Machine-learning estimates, not calculations

compound  functional  remark  work of separation [J/m²]
TaSi2 (11−21) (C40 type) with an Au (001) overlayer  surrogate r²SCAN+rVV10  this method has passed no lab check, and failed one on pairs that react  2.76
TaIr3 (111) [Pm-3m]/SrHg (111) [Pm-3m]  surrogate r²SCAN+rVV10  -  2.59
W (110) [Im-3m]/MgWO4 (010) [P2/c]  surrogate r²SCAN+rVV10  this method failed a lab check: work of separation  1.21
Im-3m V(100) on P-3m1 Ni2In3(01-11)  surrogate r²SCAN+rVV10  -  3.62
W (111) [Im-3m]/La (111) [Fm-3m]  surrogate r²SCAN+rVV10  -  3.63
VNi3 (001) [I4/mmm]/Nb (100) [Im-3m]  surrogate r²SCAN+rVV10  -  4.41
LaNi2 (111) [Fd-3m]/YB2 (10-11) [P6/mmm]  surrogate r²SCAN+rVV10  -  2.22
TmIn3 (100) [Pm-3m]/TiIr3 (111) [Pm-3m]  surrogate r²SCAN+rVV10  -  3.45
PrHg (111) [Pm-3m]/K2Se (111) [Fm-3m]  surrogate r²SCAN+rVV10  this method failed a lab check: work of separation  0.84
Fm-3m Ni(111) on Fd-3m Ti2C(111)  surrogate r²SCAN+rVV10  -  5.34
Li (110) [Im-3m]/Ba2PdF6 (100) [Cmce]  surrogate r²SCAN+rVV10  this method failed a lab check: work of separation  1.5
Cu3Sn (001) [Pmmn]/ThCl4 (101) [I41/amd]  surrogate r²SCAN+rVV10  this method failed a lab check: work of separation  0.33
Im-3m W(110) on Cmcm FeAl6(100)  surrogate r²SCAN+rVV10  -  4.24
Pm-3m VIr3(110) on R-3m RbDyS2(10-11)  surrogate r²SCAN+rVV10  this method failed a lab check: work of separation  1.53
I41md TaP(103) on I41/a BaAu2O4(112)  surrogate r²SCAN+rVV10  this method failed a lab check: work of separation  2.93
TiSi2 (010) [Fddd]/CaO (100) [Fm-3m]  surrogate r²SCAN+rVV10  this method failed a lab check: work of separation  0.9
Li2O (110) (antifluorite type) with a Pd (001) overlayer  surrogate r²SCAN+rVV10  this method failed a lab check: a work of adhesion's change between two substrates  1.43
Ni3Sn4 (100) [C2/m]/PrN (100) [Fm-3m]  surrogate r²SCAN+rVV10  this method failed a lab check: work of separation  2.08
P6/mmm ZrB2(10-11) on P63/mmc Lu(0001)  surrogate r²SCAN+rVV10  -  3.28
CdSnP2 (101) [I-42d]/TiO2 (110) [P42/mnm]  surrogate r²SCAN+rVV10  -  0.56
Ti2GaC (10-10) [P63/mmc]/PtSi (101) [Pnma]  surrogate r²SCAN+rVV10  -  2.12
Co2FeAl (110) [Fm-3m]/VFeSb (100) [F-43m]  surrogate r²SCAN+rVV10  this method failed a lab check: work of separation  2.81
Mo (110) [Im-3m]/Ru4Si3 (001) [Pnma]  surrogate r²SCAN+rVV10  -  4.72
IrF3 (10-11) [R-3c]/RbBr (100) [Fm-3m]  surrogate r²SCAN+rVV10  -  0.6